{"formula": "monoclinic Cl2Hg2O2Sr", "sg": "#14", "case": "lithium-on-strontium substitution (Li_Sr)", "xc": "ML-r²SCAN with HSE06 band edges", "remark": "further charges may be stable", "transition level above valence band (0/-1) [eV]": 0.93}